All values below are estimates from a machine-learned model of what the named method would give, not calculations or measurements. Some random noise has been added.

Result for a defect pair in tetragonal SrTiO3 with one Re atom in place of a host Sr atom next to an interstitial Au atom, ML-HSE06 level, pair stabilization energy (energy saved by combining two neutral defects into a neutral complex): about 4.85 eV.
Modelling substitutional Ge on the Si site at the interface of amorphous Ga2O3 on Si(001) (remark: an idealized interface; a learned potential made the glass) with ML-r2SCAN, one finds that the best-site segregation energy (interface minus semiconductor interior) is -0.2 eV.
When a complex of Ta substituting for Ge and an empty Ge lattice site at nearest-neighbour separation in rutile GeO2 is treated with ML-HSE06, the pairing energy (isolated neutral defects minus neutral pair, positive if bound) is 3.3 eV.
Next is a complex of one Mo atom in place of a host Zn atom and the Sr_Zn substitutional defect at nearest-neighbour separation in ZnSe (F-43m), where ML-HSE06 puts the binding energy (separated minus paired, all defects neutral) at 0.62 eV.
Note on the Cr(110)/CrB-type YSi(111) interface after the addition of N at 0.12 monolayer coverage (remark: not checked against measurements): relaxed separation work with ML-r2SCAN is 3.0 J/m².
